Surrogate-model predictions

| Crystal | Case | Method | Result |
|---|---|---|---|
| monoclinic HfO2 | nearest-neighbor Ta_Hf–Nb_Hf pair | ML-estimated HSE06 hybrid DFT | association energy (Nb_Hf⁻ + Ta_Hf⁺ → (Nb_Hf–Ta_Hf)⁰, energy cost of separating the pair) 0.33 eV |
| 4H-CSi | nearest-neighbor Li_i–Al_Si pair | ML-predicted HSE06 hybrid DFT | association energy (Al_Si⁻ + Li_i⁺ → (Al_Si–Li_i)⁰, energy cost of separating the pair) 0.76 eV |
| baddeleyite (O2Zr) | nearest-neighbor Na_i–Se_O pair | surrogate HSE06 hybrid DFT | association energy (neutral pair from neutral constituents, energy cost of separating the pair) 0.33 eV |
| c-In2O3 | nearest-neighbor W_In–W_In pair | ML-estimated HSE06 hybrid DFT | association energy (Fermi level at the conduction band minimum, energy cost of separating the pair) -0.97 eV |
| corundum (Al2O3) | nearest-neighbor Fe_Al–Br_O pair | ML-estimated HSE06 hybrid DFT | association energy (Br_O⁺ + Fe_Al⁰ → (Br_O–Fe_Al)⁺, energy cost of separating the pair) 0.42 eV |
| monoclinic Ga2O3 | nearest-neighbor N_i–Cd_Ga pair | ML-estimated HSE06 hybrid DFT | association energy (Fermi level at the host's own trapped hole's level, energy cost of separating the pair) 0.28 eV |